Compound, Space group, Method, Remark, Result
SrMn2O(PO4)2, Pnma, ML-r2SCAN+U, -, shear modulus of elasticity 40 GPa
AuSn(10-11)/NaBiO3(0001) interface, -, ML-r2SCAN+rVV10, this method failed a lab check, work of separation W_sep 1.3 J m⁻²
LaGd2Be3O6, P3m1, ML-r2SCAN+U, -, bulk modulus B0 150 GPa
non-crystalline Te50Ge26Zn14Se10, -, ML-r2SCAN+rVV10, a learned potential made the glass, energy of formation -0.1 eV/atom